Neural-network predictions for real and hypothetical materials

According to ML-r²SCAN, CdZn₂O₃ [#36] (temperature: 300) has a mean lattice thermal conductivity with one isotope of each element at 300 K by the Boltzmann equation in r2SCAN of 11.6 W/(m K).

According to ML-r2SCAN+rVV10, Cd₃Se₂Te [#35] has a mean lattice thermal conductivity with one isotope of each element at 300 K by the Boltzmann equation in r2SCAN of 3.06 W/(m K).

According to ML-r²SCAN, Fr₆Rb₃In₁₁Ga₁₆ [#36] (300 K) has an isotopically pure lattice thermal conductivity of 0.53 W/(m K).

According to ML-r2SCAN+U, PbSm₂(AsO₄)₂(OH)₂ [#143] (300 K) has an isotopically pure lattice thermal conductivity of 1.38 W/(m K).

At the ML-r2SCAN+U level, NiB₃Sb₂O₉ [#1] (300 K) shows an isotopically pure lattice thermal conductivity of 2.77 W/(m K).

At the ML-r2SCAN+rVV10 level, BaSrMgAs₂ [#36] (300 K) shows an isotopically pure lattice thermal conductivity of 2.42 W/(m K).

According to ML-r2SCAN+rVV10, Lu₂CaSe₄ [#5] (300 K) has an isotopically pure lattice thermal conductivity of 3.3 W/(m K).

At the ML-r²SCAN level, Be₂GeSnP₄ [#115] (temperature: 300) shows a mean lattice thermal conductivity with one isotope of each element at 300 K by the Boltzmann equation in r2SCAN of 58 W/(m K).

At the ML-r2SCAN+rVV10 level, Ac₃InSe₆ [#36] (300 K) shows an isotopically pure lattice thermal conductivity of 1.87 W/(m K).

According to ML-r2SCAN+rVV10, HfSnS₄ [#36] has a mean lattice thermal conductivity with one isotope of each element at 300 K by the Boltzmann equation in r2SCAN of 6.1 W/(m K).

According to ML-r²SCAN, BaTc2O8 [P-421c] has a mean lattice thermal conductivity with one isotope of each element at 300 K by the Boltzmann equation in r2SCAN of 0.73 W/(m K).

According to ML-r2SCAN+rVV10, Rb₂NiSe₃ [#55] (300 K) has an isotopically pure lattice thermal conductivity of 0.87 W/(m K).

According to ML-r2SCAN+rVV10, Sr₂Ge₄Te₃Se₇ [#155] (temperature: 300) has a mean lattice thermal conductivity with one isotope of each element at 300 K by the Boltzmann equation in r2SCAN of 0.298 W/(m K).

At the ML-r2SCAN+U level, Sc₂CoMnO₆ [#14] (300 K) shows an isotopically pure lattice thermal conductivity of 4.6 W/(m K).

At the ML-r²SCAN level, CoLa₂SeS₃ [#8] (300 K) shows an isotopically pure lattice thermal conductivity of 1.52 W/(m K).

At the ML-r²SCAN level, NiZnPtO4 [Imma] (at 300 K) shows an isotopically pure lattice thermal conductivity of 36 W/(m K).